crystal; space group; method; estimated hydrostatic deformation potential of the lowest direct gap (dE/d ln V) [eV]
RbCu3S2; P-3m1; ML-DFT-r2SCAN; 1.29
Ta3Al3Tl3CrO15; P-1; ML-r²SCAN+U; 2.42
Mn4GaF10; R-3m; ML-r²SCAN+U; -0.42
RaCeO3; Imma; ML-DFT-r2SCAN; -1.45
Zr₂Rh₂AlBi; I4̄2d, no. 122; ML-DFT-r2SCAN; -1.05
NaGaH3BP2O10; C2/c; ML-DFT-r2SCAN; -6.59
RbGe₃O₃; Fddd, no. 70; ML-DFT-r2SCAN; 0.83
Cu₇GaAl₆O₁₄; C2/m, no. 12; ML-DFT-r2SCAN; -3.09
Ba₄Lu₆S₁₃; Iba2, no. 45; ML-DFT-r2SCAN; 3.47
Li₄AlFeRh₂O₈; Imm2, no. 44; ML-DFT-r2SCAN; -0.10
Ca₃ScV₄Ni₂O₁₅; R3̄m, no. 166; ML-r²SCAN+U; 0.87
FeBiSb₂O₈; Cmmm, no. 65; ML-r²SCAN+U; -1.68
CsY₃Ta₂Mo₂O₁₆; Pccm, no. 49; ML-r²SCAN+rVV10; 0.53
Co(SCAs)2; C2/m; ML-r²SCAN+rVV10; 1.28
Rb₂SbAsF₁₂; P31c, no. 159; ML-DFT-r2SCAN; 0.03
CaSc₄S₇; Pmn2₁, no. 31; ML-DFT-r2SCAN; 2.79
BaNiF5; P21/c; ML-r²SCAN+U; 0.19
TlNbF6; R-3; ML-r²SCAN+U; 3.91
Ni₅O₄(SbO₄)₂; C2, no. 5; ML-r²SCAN+U; -0.05
Rb2O2; P-6m2; ML-DFT-r2SCAN; -2.93
Sr3GeS4; P1; ML-r²SCAN+rVV10; 1.98
LaWN3; Ama2; ML-DFT-r2SCAN; 2.15
RbCdCl₃; P4/mbm, no. 127; ML-DFT-r2SCAN; -2.42
Ba₆InGaAs₆; P4̄m2, no. 115; ML-r²SCAN+rVV10; -0.16